Machine-learning estimates, not calculations

Q: What does ML-HSE06 give for the (Al_{Hf}–Sr_{Hf}) defect complex in monoclinic hafnium dioxide in P21/c?
A: The complex binding energy (isolated defects minus complex) for (Al_{Hf}–Sr_{Hf}) (q = -3) formed from Al_{Hf} (q = -1) + Sr_{Hf} (q = -2) is 0.22 eV.